compound  symmetry  method  result
(010)-oriented orthorhombic sodium disilicate surface  Pbcm, No. 57  ML-r2SCAN meta-GGA  ionization energy 5.5 eV
monoclinic Mg3N6Ti2Zr  C2/m, No. 12  ML-r2SCAN meta-GGA  hole effective mass m_h* 0.6 m0